Surrogate-model predictions for materials that may not exist.

With ML-r2SCAN with HSE06's shift, we obtain for a-SiO₂-Nb₂O₅-B₂O₃ (molar ratio 71:23.9:5.2) (remark: a learned potential made the glass; this method failed a lab check) a predicted band gap energy by the Tauc method of 4.69 eV.
With ML-r²SCAN, we obtain for SrCr₁₂(221) (Fm3̄c) a work function Φ of 3.45 eV.
Calculations on a-HfO₂-Li₂O (molar ratio 74.2:25.8) with ML-r2SCAN with HSE06's shift (remark: a learned potential made the glass; this method failed a lab check) yield a predicted band gap energy by the Tauc method of 5.57 eV.
With ML-r²SCAN, we obtain for a neutral zirconium monovacancy (V_Zr) in Zr₄NiAg (P4/mcc) (zirconium-rich environment) an E_form of 2.55 eV.
With ML-DD-r2SCANH, we obtain for CuGe₂BHO₇ (Pmma) a predicted bandgap of 5.26 eV.
With ML-r2SCAN+rVV10, we obtain for bilayer SnBr4O12 (remark: this method failed a lab check) a separation work of 0.456 J/m^2.
With ML-r²SCAN, we obtain for an isolated Sr impurity in Mo (Im3̄m) an impurity solution energy relative to its pure element of 4.84 eV.
With ML-r2SCAN+rVV10, we obtain for CsKGa2SnS8 (C2/m) a valence-band hole effective mass of 2.70 m_0.
With ML-HSE06, we obtain for Tc₂GeO₅ (Cm) an ε_inf of 7.67.
Calculations on the (01-12) surface of Cs3AgTe2 (R-3c) with ML-r²SCAN yield an IP of 3.36 eV.
With ML-r2SCAN and r2SCAN+rVV10, we obtain for La₃ZnGa₃Se₇ (Pna2₁) an ε_inf of 10.2.
With ML-GGA-PBEsol, we obtain for RhCu (Pm-3m) an electron-phonon resistivity at 300 K of 8.1 micro-ohm cm.
With ML-r2SCAN+rVV10 with HSE06 band edges, we obtain for Au(001) on SrO(110) (rock salt structure) an electron Schottky barrier of 2.43 eV.
Calculations on an aluminum(111) coating on B-terminated CuAl2-type ditantalum boride (001) with ML-r2SCAN+rVV10 (remark: this method failed a lab check) yield a work of interfacial separation per unit area of 3.24 J/m^2.
Calculations on LaCo₂BiRu₂O₁₀ (P2₁/c) with ML-HSE06 yield a predicted bandgap of 1.48 eV.
Calculations on Cu3Au(111) on In2O3(110) (bixbyite structure) with ML-r2SCAN+rVV10 (remark: this method failed a lab check) yield a work of interfacial separation per unit area of 1.48 J/m^2.
Calculations on interstitial scandium diffusion in ScPtGe (Pnma) (path: the easiest) with ML-r2SCAN+rVV10 on a learned potential's paths yield a diffusion barrier of 1.01 eV.
Calculations on an isolated Si impurity in Ni (I4̄3m) with ML-r²SCAN yield an impurity solution energy relative to its pure element of -1.59 eV.
With ML-r²SCAN, we obtain for Ni₄IrPt₄ (I4/mmm) a formation energy per atom of -0.06 eV atom⁻¹.
Calculations on Ti2ZnBPt2 (Fm-3m) with ML-r²SCAN yield a B0 of 192 GPa.
Calculations on a-SiO₂/(C,Ca)Ox/a-HfO₂ (C:Ca = 50:50 in the interlayer) with ML-r²SCAN (remark: a learned potential made the glass; this method failed a lab check; the HfO2 is largely crystalline) yield a ΔVth of -0.766 V.
With ML-r2SCAN+rVV10, we obtain for a film of diplatinum silicide (112) on thallium fluoroberyllate (100) (remark: this method failed a lab check) an interface separation energy of 0.56 J/m^2.
Calculations on the interchange of one Sn atom and one Ba atom in BaZn₃Sn₃ (R3̄m) (charge: 0) with ML-r²SCAN yield an energy cost of swapping two nearby atoms of 1.47 eV.
With ML-HSE06, we obtain for KTlCS₃ (Cc) an ε_inf of 4.42.